Machine-learning estimates, not calculations

## La2O3 [P-3m1], Cl migration by the interstitial mechanism, hexagonal, charge +3
ML-estimated r2SCAN meta-GGA results
migration barrier: 1.82 eV

## zinc-blende AlAs, rhenium hopping between interstitial positions, q = 0
ML-estimated HSE06 hybrid DFT results
migration barrier: 1.36 eV

## α-quartz GeO<sub>2</sub>, nitrogen hopping between interstitial positions, q = +1
ML-estimated r2SCAN meta-GGA results
migration barrier: 1.44 eV

## bixbyite Y<sub>2</sub>O<sub>3</sub>, silicon hopping between interstitial positions, q = -2
estimated r2SCAN meta-GGA results
migration barrier: 1.52 eV

## zinc-blende BN, gold hopping between interstitial positions, q = +1
surrogate HSE06 hybrid DFT results
migration barrier: 1.33 eV

## diamond-cubic Si, fluorine–vacancy pair moving on the silicon sublattice, q = -1
ML-HSE06 hybrid DFT results
migration barrier: 1.95 eV

## wurtzite BeO, titanium–vacancy pair moving on the beryllium sublattice, q = 0
ML-predicted HSE06 hybrid DFT results
migration barrier: 2.39 eV

## bixbyite In<sub>2</sub>O<sub>3</sub>, chromium hopping between interstitial positions, q = +4
ML-estimated HSE06 hybrid DFT results
migration barrier: 1.46 eV

## C54 TiSi<sub>2</sub>, iron–vacancy pair moving on the silicon sublattice
estimated r2SCAN meta-GGA results
migration barrier: 1.13 eV

## θ-Al<sub>2</sub>O<sub>3</sub>, lithium–vacancy pair moving on the aluminum sublattice, q = -5
ML-predicted r2SCAN meta-GGA results
migration barrier: 2.27 eV

## 3C-SiC, vanadium hopping between interstitial positions, q = +3
ML-estimated HSE06 hybrid DFT results
migration barrier: 3.21 eV

## orthorhombic YF<sub>3</sub>, beryllium hopping between interstitial positions, q = +2
ML-predicted r2SCAN meta-GGA results
migration barrier: 0.95 eV

## bixbyite Sc<sub>2</sub>O<sub>3</sub>, arsenic hopping between interstitial positions, q = +1
surrogate r2SCAN meta-GGA results
migration barrier: 1.26 eV

## wurtzite AlN, lithium–vacancy pair moving on the aluminum sublattice, q = -5
ML-r2SCAN meta-GGA results
migration barrier: 2.17 eV

## wurtzite GaN, palladium hopping between interstitial positions, q = +3
ML-estimated r2SCAN meta-GGA results
migration barrier: 1.24 eV

## bulk 2H-WS<sub>2</sub>, gallium hopping between interstitial positions, q = +1
ML-predicted r2SCAN meta-GGA results
migration barrier: 1.39 eV